Estimates only: a machine-learned model predicted what each named method would give, and no value below is a calculation or measurement. Some random noise has been added.

The short answer is that the ML-estimated DFT-HSE06 association energy (neutral defects, energy cost of separating the pair) for a S–Na defect pair (S_N–Na_Al) in aluminum nitride is 4.80 eV.
Going by ML-estimated DFT-r2SCAN, the bulk-to-interface transfer energy (dopant energy at the best interface site minus that in the semiconductor) for Mn at an interstitial site where TiAl meets Si(111) (remark: an idealized interface) should be about -2.33 eV.
This section concerns the B-S pair (B_Si–Sᵢ) in Si-I, whose pair binding energy for neutral defects (positive means attraction) in ML-estimated DFT-HSE06 is about 1.1 eV.
For reference, the ML-estimated DFT-HSE06 E_bind (neutral defects, isolated defects minus complex) for a C–Ba defect pair (C_i–Ba_Zr) in monoclinic zirconia (P21/c) is about 3.3 eV.
With exchange and correlation described by ML-estimated DFT-HSE06, the binding energy (positive if they attract) (between neutral defects) for a defect pair of the vanadium interstitial and the ruthenium interstitial in zinc-blende Si₀.₅Ge₀.₅ (ordered alloy phase) is 0.7 eV.
The value we adopt for the ML-estimated DFT-HSE06 binding energy (positive if they attract) (between neutral defects) of a missing O atom next to F incorporated on the O sublattice (V_O–F_O) in antiferrodistortive SrTiO3 is -0.2 eV.
ML-estimated DFT-r2SCAN puts the minimum segregation energy (interface minus semiconductor interior, at the most favourable site) for one Be atom in place of a host Si atom at the amorphous Ba₀.₈La₀.₂O₁.₁/Si(001) interface (remark: an idealized interface; a learned potential made the glass) at about -1.46 eV.
